Rough figures, taken from calculations and perturbed at random

Diffusing S interstitials with charge -2 in HfO2 (monoclinic) was studied in approximate r2SCAN (remark: r2SCAN's barrier changed by +0.62 eV from the smaller supercell to the larger, so it may not be converged in the cell's size; The r2SCAN search in 240 sites also met a path whose top is at only about 1.2 eV), where its migration energy (within the (1 0 0) plane) equals 1.92 eV.